Task: estimate the ML-r2SCAN+rVV10 with HSE06 band edges result for a Ba-site vacancy (V(Ba)) in BaBeZnHgSe4 (space group P-1) (growth conditions giving the lowest defect formation energy) (remark: further charges may be stable).
Answer: defect formation enthalpy with the Fermi energy at midgap 0.62 eV

Q: What does ML-r2SCAN with HSE06 band edges give for interstitial H in MgZnS2 (space group P-4m2) (in the growth that favours it most) (remark: further charges may be stable)?
A: The defect formation enthalpy with the Fermi energy at midgap is 1.87 eV.

Task: estimate the ML-r2SCAN with HSE06 band edges result for a Mn atom occupying a Ge lattice site (Mn(Ge)) in CuGePS (space group R3m) (growth conditions giving the lowest defect formation energy) (remark: further charges may be stable).
Answer: defect formation enthalpy with the Fermi energy at midgap 0.89 eV

Task: estimate the ML-r2SCAN with HSE06 band edges result for the O self-interstitial (O(i)) in K2CrO3 (space group C2/c) (growth conditions giving the lowest defect formation energy) (remark: further charges may be stable).
Answer: defect formation enthalpy with the Fermi energy at midgap 1.49 eV

Task: estimate the ML-r2SCAN with HSE06 band edges result for a Bi-site vacancy (V(Bi)) in Bi2BeZrO6 (space group R3) (growth conditions giving the lowest defect formation energy) (remark: further charges may be stable).
Answer: defect formation enthalpy with the Fermi energy at midgap 0.48 eV

Task: estimate the ML model of the study of a defect (r2SCAN, against HSE06's band edges) result for H at an interstitial site (H(i)) in AlSiAsO6 (space group P4_2nm) (remark: further charges may be stable).
Answer: E_form (mid-gap Fermi level, growth conditions favoring the defect) 1.38 eV

Task: estimate the ML-r2SCAN with HSE06 band edges result for an O-site vacancy (V(O)) in CoH24C39SO12 (space group P-1) (growth conditions giving the lowest defect formation energy) (remark: further charges may be stable).
Answer: defect formation enthalpy with the Fermi energy at midgap 1.96 eV

Task: estimate the ML-r2SCAN with HSE06 band edges result for Ni at an interstitial site (Ni(i)) in MgZn3S4 (space group P-43m) (growth conditions giving the lowest defect formation energy) (remark: further charges may be stable).
Answer: defect formation enthalpy with the Fermi energy at midgap 1.89 eV

Q: What does ML-r2SCAN with HSE06 band edges give for a Si atom occupying a vanadium lattice site (Si(V)) in magnesium pyrovanadate (space group P-1) (growth conditions giving the lowest defect formation energy) (remark: further charges may be stable)?
A: The defect formation enthalpy with the Fermi energy at midgap is 1.17 eV.

Task: estimate the ML-r2SCAN with HSE06 band edges result for a Cl atom occupying an O lattice site (Cl(O)) in MgSb2O4 (space group P4_2/mbc) (growth conditions giving the lowest defect formation energy) (remark: further charges may be stable).
Answer: defect formation enthalpy with the Fermi energy at midgap 0.95 eV

Task: estimate the ML-r2SCAN with HSE06 band edges result for a P atom occupying a Si lattice site (P(Si)) in Ru3Al2Si3 (space group P-1) (growth conditions giving the lowest defect formation energy) (remark: further charges may be stable).
Answer: defect formation enthalpy with the Fermi energy at midgap 1.01 eV

Task: estimate the ML model of the study of a defect (r2SCAN, against HSE06's band edges) result for H at an interstitial site (H(i)) in rocksaline MgMoN2 (remark: further charges may be stable).
Answer: E_form (mid-gap Fermi level, growth conditions favoring the defect) 3.30 eV

Q: What does ML-r2SCAN with HSE06 band edges give for Ta on Nb's site in NbO(AsO4) (space group P4/n) (in the growth that favours it most) (remark: further charges may be stable)?
A: The defect formation enthalpy with the Fermi energy at midgap is -0.14 eV.

Q: What does an ML model of the study of a defect (r2SCAN, against HSE06's band edges, with one trapped carrier's self-interaction removed) give for a Zr atom occupying a Ta lattice site (Zr(Ta)) in Li2TaNbO6 (space group R3) (remark: further charges may be stable)?
A: The E_form (mid-gap Fermi level, growth conditions favoring the defect) is 0.49 eV.

Q: What does ML-r2SCAN with HSE06 band edges give for a vanadium atom occupying a W lattice site in tricalcium tungstate (space group R-3) (growth conditions giving the lowest defect formation energy) (remark: further charges may be stable)?
A: The defect formation enthalpy with the Fermi energy at midgap is 1.05 eV.

Task: estimate the ML-r2SCAN with HSE06 band edges result for a P atom occupying a Si lattice site (P(Si)) in Si3As2O9 (space group I-43m) (growth conditions giving the lowest defect formation energy) (remark: further charges may be stable).
Answer: defect formation enthalpy with the Fermi energy at midgap 1.00 eV